Approximate values from a learned model for possibly hypothetical materials

compound	method	electron barrier [eV]
Re(0001)/α-silicon nitride-type Si₃N₄(0001) interface	ML-r²SCAN+rVV10 with HSE06 band edges	3.95
Ni(001)/corundum-type In₂O₃(112̄0) interface	ML-r²SCAN+rVV10 with HSE06 band edges	-0.47
Au(001)/ZnF₂(110) interface	ML-r²SCAN+rVV10 with HSE06 band edges	1.44
Pt(111)/KTaO₃(110) interface	ML-r²SCAN+rVV10 with HSE06 band edges	0.33
Pt(001)/Li₂O(111) interface	ML-r²SCAN+rVV10 with HSE06 band edges	4.66
Ag(001)/PbWO₄(101) interface	ML-r²SCAN+rVV10 with HSE06 band edges	1.78
Zr(0001)/KCl(110) interface	ML-r²SCAN+rVV10 with HSE06 band edges	1.38
Al(001)/α-cristobalite-type SiO₂(001) interface	ML-r²SCAN+rVV10 with HSE06 band edges	2.78
Zn(0001) on MgTiO3(10−14) (ilmenite structure)	ML-r²SCAN+rVV10 with HSE06 band edges	0.90
Bi(0001)/LiCl(001) interface	ML-r²SCAN+rVV10 with HSE06 band edges	3.97
Ta(110)/Si-terminated La₂SiO₅(010) interface	ML-r²SCAN+rVV10 with HSE06 band edges	1.71
Zr(0001)/Y₂O₃(110) interface	ML-r²SCAN+rVV10 with HSE06 band edges	1.32